Estimates for ideal, clean interfaces

Q: What does estimated r2SCAN+rVV10 give for Li(110)/OsO2(110) (rutile structure) (remark: this method has passed no lab check, and failed one on pairs that react)?
A: The interface separation energy is 2.75 J m-2.

Q: What does estimated r2SCAN+rVV10 give for a film of tetragonal YSi2(103) on rhombohedral RbLuSe2(10-14) (remark: this method failed a lab check: work of separation)?
A: The work of separation per unit area is 0.73 J m-2.

Task: estimate the estimated r2SCAN+rVV10 result for a film of cubic LaMg2(100) on C15 NdPt2(100).
Answer: work of separation per unit area 2.91 J m-2

Q: What does estimated r2SCAN+rVV10 give for a film of hexagonal HfB2(10-11) on trigonal Ti3O(0001)?
A: The work of separation per unit area is 4.54 J m-2.

Task: estimate the estimated r2SCAN+rVV10 result for a film of fcc Ag(111) on hexagonal TaS2(0001).
Answer: work of separation per unit area 1.28 J m-2

Task: estimate the estimated r2SCAN+rVV10 result for P-4m2 InGaAs2(100) [zincblende (110)] on Pm-3m BaSnO3(110).
Answer: work of separation per unit area 1.37 J m-2

Task: estimate the estimated r2SCAN+rVV10 result for P-3m1 PtTe2(0001) on P21/c Co2Al9(011).
Answer: work of separation per unit area 1.02 J m-2

Task: estimate the estimated r2SCAN+rVV10 result for a film of CsCl-type PrHg(111) on L12 ScRh3(110).
Answer: work of separation per unit area 3.54 J m-2

Task: estimate the estimated r2SCAN+rVV10 result for P63/mmc Ti2InN(0001) on Fm-3m KCl(100) (remark: this method failed a lab check: work of separation).
Answer: work of separation per unit area 0.38 J m-2

Q: What does estimated r2SCAN+rVV10 give for a film of hexagonal TaB2(10-11) on orthorhombic Zn2SnO4(100) [spinel (110)] (remark: this method failed a lab check: work of separation)?
A: The work of separation per unit area is 1.91 J m-2.

Task: estimate the estimated r2SCAN+rVV10 result for a film of cubic LaTe(100) on monoclinic NbAs2(10-1).
Answer: work of separation per unit area 1.56 J m-2

Q: What does estimated r2SCAN+rVV10 give for a film of rhombohedral GeTe(11-20) on hexagonal Na3P(10-10)?
A: The work of separation per unit area is 0.66 J m-2.